* C10H6Se2O6Po2 (space group C2/c, monoclinic): ML-r2SCAN+rVV10 electron band mass 1.8 m_e
* BaSr7Mn3Sn5O24 (space group P-1, triclinic): ML-r2SCAN+U electron band mass 0.6 m_e
* RaWO4 (space group P2_1/m, monoclinic): ML-DFT (r2SCAN) electron band mass 2.0 m_e
* PtAu2ZrO5 (space group Pnma, orthorhombic): ML-r2SCAN+rVV10 electron band mass 0.9 m_e
* CsAs7 (space group Pbcm, orthorhombic): ML-r2SCAN+rVV10 electron band mass 0.6 m_e
* AgBi5S8 (space group F-43m, cubic): ML-r2SCAN+rVV10 electron band mass 0.5 m_e
* Ba3AlTe4Br (space group I4/mcm): ML-r2SCAN+rVV10 electron band mass 0.6 m_e
* Ba2MnTiO6 (space group Fm-3m, cubic): ML-r2SCAN+U electron band mass 0.7 m_e
* SnGe3Te4 (space group P1): ML-r2SCAN+rVV10 electron band mass 0.24 m_e
* MgSnTeO6 (space group P-31c, trigonal): ML-DFT (r2SCAN) electron band mass 0.3 m_e
* RbNa2MgBi2 (space group P-1): ML-r2SCAN+rVV10 electron band mass 0.12 m_e
* Ca2TeO6 (space group P-31c, trigonal): ML-DFT (r2SCAN) electron band mass 1.3 m_e
* HoAgW2O8 (space group P1): ML-DFT (r2SCAN) electron band mass 2.4 m_e
* DyZnSbO (space group P4/nmm, tetragonal): ML-r2SCAN, without spin-orbit coupling, over all directions electron band mass 0.4 m_e
* C12H15N5O3 (space group P-1, triclinic): ML-r2SCAN+rVV10 electron band mass 7 m_e
* Na2(OH)Cl (space group P21/m): ML-DFT (r2SCAN) electron band mass 0.5 m_e
* Ca2AlO3Cl (space group P4/nmm, tetragonal): ML-HSE06 with spin-orbit coupling where it matters, over all directions electron band mass 0.6 m_e
* CsCdRhBr6 (space group P312): ML-r2SCAN+rVV10 electron band mass 6 m_e
* V3AsBr6O19 (space group P-1): ML-r2SCAN+rVV10 electron band mass 6 m_e
* NaBaCrF6 (space group P312, trigonal): ML-r2SCAN+U electron band mass 14 m_e
* Ba2SrSc2Cu2PtO10 (space group C2/m, monoclinic): ML-DFT (r2SCAN) electron band mass 16 m_e
* Dy2MgTiO6 (space group P2_1/c, monoclinic): ML-DFT (r2SCAN) electron band mass 4 m_e
* MnHf4O7 (space group C2/c): ML-HSE06 with spin-orbit coupling where it matters, over all directions electron band mass 1.0 m_e
* Na4Ag2MnCl8 (space group C2/m): ML-r2SCAN+rVV10 electron band mass 0.5 m_e